Machine-learning estimates, not calculations

Formula  Space group  Case  Functional  Remark  Result
alpha-Al2O3  R-3c  Cl on O's site next to interstitial Cr  ML-HSE  -  pairing energy for Cl_O^{+} + Cr_i^{-} ⇌ (Cl_O-Cr_i)^{0} (energy cost of separating the pair) 1.12 eV
monoclinic HfO2  -  N_i–N_i complex  estimated HSE  -  pairing energy for Fermi level in the middle of the gap (energy cost of separating the pair) 1.32 eV
4H-SiC  P63mc  Ga on Si's site next to Te on Si's site  ML-estimated HSE  -  pairing energy for Ga_Si^{-} + Te_Si^{0} ⇌ (Ga_Si-Te_Si)^{-} (energy cost of separating the pair) 0.13 eV
monoclinic ZrO2  P21/c  F on O's site next to Sn on Zr's site  ML-HSE  shallow levels aren't counted  (+/-) thermodynamic transition level below the conduction band edge 1.34 eV
diamond cubic Si  Fd-3m  Ag on Si's site next to In on Si's site  ML-predicted HSE  -  pairing energy for neutral pair from neutral constituents (energy cost of separating the pair) 1.4 eV